formula & space group & case & functional & remark & result \\
\hline
monoclinic TlMgFe$_{5}$O$_{10}$(11$\bar{1}$) & P2$_{1}$/c, monoclinic & - & ML-r2SCAN meta-GGA & - & VBM depth below vacuum 5.73 eV \\
non-crystalline IGTO (Ga:In:Sn = 41:39:20) & - & - & ML-r²SCAN+rVV10 & a learned potential made the glass & mass density (ρ) 6.25 g/cm^3 \\
β-AlGaO$_{3}$/β-In$_{0.5}$Al$_{1.5}$O$_{3}$ heterostructure on β-Al$_{0.75}$Ga$_{1.25}$O$_{3}$(001) & - & - & an ML model of a dielectric-dependent hybrid + spin-orbit coupling & this method failed a lab check & conduction band offset ΔE$_{c}$ (positive if lower in the first layer) -0.19 eV \\
cubic CsW$_{4}$S$_{12}$ & Im$\bar{3}$m, cubic & - & ML-r2SCAN meta-GGA & - & bulk modulus K 68 GPa \\
orthorhombic GdMnGe$_{2}$O$_{7}$ & Cmme, orthorhombic & evaluated at temperature T = 300 K & ML-r²SCAN+U & - & lattice thermal conductivity κ$_{l}$ in the absence of isotopic disorder 7.1 W/(m·K) \\
trigonal silica (10$\bar{1}$0) with a monoclinic titanium trisulfide (001) overlayer, lattice match 3 & - & - & ML-r²SCAN+rVV10 with HSE06 band edges & - & valence band offset ΔE$_{v}$ (positive if lower in the substrate) 3.28 eV \\
Rh4Au3Sb & Pm & - & ML-r2SCAN meta-GGA & - & bulk modulus K 184 GPa \\
gallium antimonide/In$_{0.5}$Al$_{0.5}$As$_{0.5}$Sb$_{0.5}$ heterostructure on InAs(001) & - & - & ML-HSE06 + spin-orbit coupling & this method failed a lab check & conduction band offset ΔE$_{c}$ (positive if lower in the first layer) -0.06 eV \\
non-crystalline gallium-sulfur (33 at.% Ga and 67 at.% S) & - & - & ML-r²SCAN+D3 & a learned potential made the glass & predicted bandgap energy with band tails omitted 2.11 eV \\
trigonal Fr$_{2}$HfF$_{6}$ & P$\bar{3}$m1, trigonal & - & ML-r2SCAN meta-GGA & - & optical dielectric constant calculated with r2SCAN 2.32 \\
P63/mmc Ti(0001) on F-43m ScNiSb(110) & - & - & ML-r²SCAN+rVV10 with HSE06 band edges & this method failed a lab check & electron Schottky barrier 0.18 eV \\
non-crystalline Ba-Al-O (cation ratio Ba:Al = 57:43) & - & - & ML-r²SCAN+rVV10 & a learned potential made the glass & formation energy relative to the pure elements -3.16 eV/atom \\
tetragonal iron platinum (001) on top of orthorhombic palladium disulfide (001) & - & - & ML-r²SCAN+rVV10 with HSE06 band edges & this method failed a lab check & electron Schottky barrier 0.36 eV \\
tetragonal AuLi$_{3}$I$_{4}$(102) & I$\bar{4}$2m, tetragonal & - & ML-r2SCAN meta-GGA & - & specific surface energy 0.11 J/m2 \\
Ag3AuSe2 & I4132 & Sr on Ag's site & ML-DD-RSH-CAM & further charges may be stable & (+1/0) charge transition level above the VBM 0.92 eV \\
rhombohedral Al$_{2}$GeSiTe$_{6}$ & R3, rhombohedral & C$_\text{Te}$ & ML-DD-RSH-CAM & further charges may be stable & (0/−1) charge transition level above the VBM 0.27 eV \\
rhombohedral ScSn$_{3}$C$_{3}$N & R3m, rhombohedral & - & ML-r2SCAN meta-GGA & - & bulk modulus K 138 GPa \\
monoclinic YTaO$_{4}$ & C2/c, monoclinic & v$_\text{Y}$ & ML-r²SCAN with HSE06 band edges & further charges may be stable & (+1/0) charge transition level above the VBM 1.12 eV \\
KLi2VS4 & I-42m & (001) surface, from the bulk band edges & ML-r²SCAN+rVV10 & - & VBM depth below vacuum 5.66 eV \\
tetragonal V$_{4}$Fe$_{5}$Sn$_{4}$Rh(211) & P4mm, tetragonal & - & ML-r2SCAN meta-GGA & - & workfunction 4.28 eV \\
orthorhombic LiCo$_{3}$Sn$_{2}$W$_{2}$N$_{8}$ & Pmn2$_{1}$, orthorhombic & - & ML-r2SCAN meta-GGA & - & shear modulus μ 36.2 GPa \\
hexagonal Zr & P6$_{3}$/mmc, hexagonal & dilute limit of Ir doping & ML-r2SCAN meta-GGA & - & heat of solution with respect to the pure elemental solute -0.59 eV \\
Ba2Pt3AgGa4 & P-4m2 & - & ML-r2SCAN meta-GGA & - & shear modulus μ 17.2 GPa \\
non-crystalline Al$_{21.9}$Sc$_{9.3}$Si$_{9.3}$O$_{46.9}$N$_{12.5}$ & - & - & an ML model of a learned potential & - & mass density (ρ) 3.07 g/cm^3 \\